Task: estimate the ML-DFT-r2SCAN result for amorphous 69.5Al$_2$O$_3$-18.6SiO$_2$-11.9TeO$_2$ (mol%) (remark: a learned potential made the glass).
Answer: static dielectric constant 9

Q: What does ML-DFT-r2SCAN give for a (0 0 1)-oriented surface of PbY$_3$InN$_2$ (P4/nmm)?
A: The work function is 4.7 eV.

Task: estimate the ML-DFT-r2SCAN result for neutral V$_\text{Pt}$ in ScHfPdPt (F$\bar{4}$3m) (at the Pt-rich extreme).
Answer: ΔE$_f$ 2.7 eV

Task: estimate the ML-DFT-r2SCAN result for PbHf$_2$O$_5$ (P2$_1$/c).
Answer: bulk elastic modulus 100 GPa

Task: estimate the ML-DFT-r2SCAN result for Ca2PO3N (Pnma).
Answer: m$_h$* 1.7 mₑ

Task: estimate the ML-DFT-r2SCAN result for La$_5$Au$_2$Sn (I4/mcm) (remark: without LO-TO splitting).
Answer: top zone-centre optical mode 134 1/cm

Task: estimate the ML-DFT-r2SCAN result for a (0 1 0)-oriented surface of HfAl$_3$Si (Cm).
Answer: work function 4.1 eV

Q: What does an ML model of a dielectric-dependent hybrid + spin-orbit coupling give for β-In$_{0.5}$Al$_{1.5}$O$_3$/β-Al$_{1.25}$In$_{0.5}$Ga$_{0.25}$O$_3$, pseudomorphic on β-Al$_{0.5}$In$_{0.5}$GaO$_3$(010) (remark: this method failed a lab check)?
A: The band offset VBM(first layer) − VBM(second layer) is -0.1 eV.

Task: estimate the ML-DFT-r2SCAN result for amorphous 58Al$_2$O$_3$-31.9MgO-10.1Na$_2$O (mol%) (remark: a learned potential made the glass).
Answer: static dielectric constant 8

Task: estimate the ML-DFT-PBEsol result for K$_2$Cs$_4$Fe$_2$S$_5$ (I4/mmm).
Answer: shear modulus G 9 GPa

Q: What does ML-r2SCAN+rVV10 give for bilayer YAgP2S6 (remark: this method failed a lab check)?
A: The W$_{sep}$ is 0.24 J m⁻².

Task: estimate the ML-r2SCAN+rVV10 with HSE06 band edges result for MoSSe monolayer (S side down) supported on Pb (111) (remark: this method failed a lab check).
Answer: E$_c$ − E$_F$ at the interface 0.2 eV

Task: estimate the ML-DFT-r2SCAN result for AcB$_3$O$_6$ (Pbcn) (remark: without LO-TO splitting).
Answer: top zone-centre optical mode 1489 1/cm

Task: estimate the ML-r2SCAN+rVV10 result for amorphous Al94Mn6 at 2.427 g/cm³ (remark: a learned potential made the glass).
Answer: Young's modulus E 108 GPa

Task: estimate the ML-DFT-r2SCAN result for a (01$\bar{1}$1)-oriented surface of LaHfScFeN$_4$ (P$\bar{3}$m1).
Answer: surface energy 1.3 J m⁻²

Task: estimate the ML-r2SCAN+rVV10 result for amorphous In89Y7Si4 oxide (remark: a learned potential made the glass).
Answer: Young's modulus E 107 GPa